These calculated values have been blurred a little, so none is exact

monoclinic hafnium oxide, (V_O–F_O) defect complex / approximate HSE / charge-state transition level (+1/0) under the CBM 0.43 eV
low quartz (silica), (Hf_Si–C_O) defect complex / approximate HSE (remark: C_O–Hf_Si(-1) has rearranged away from the named sites; C_O–Hf_Si(-2) has rearranged away from the named sites) / charge-state transition level (−1/−2) under the CBM 2.43 eV
indium phosphide, (V_P–Cd_In) defect complex / approximate HSE / charge-state transition level (+2/0) under the CBM 1.31 eV
4H-silicon carbide, (Sc_Si–P_Si) defect complex / approximate HSE / charge-state transition level (+1/0) under the CBM 2.8 eV
rhombohedral LaAlO3 (space group R-3c), Mg on Al's site next to a vacancy of O / approximate HSE / charge-state transition level (+1/0) under the CBM 1.52 eV
wurtzite AlN (space group P63mc), Ge on Al's site next to Li on Al's site / approximate HSE / charge-state transition level (+1/0) under the CBM 4.95 eV
silicon, (P_Si–C_Si) defect complex / approximate HSE / charge-state transition level (+1/0) under the CBM 0.7 eV
beta-silicon nitride (space group P6₃/m), (Si_N–Hf_Si) defect complex / approximate HSE / charge-state transition level (−1/−2) under the CBM 0.94 eV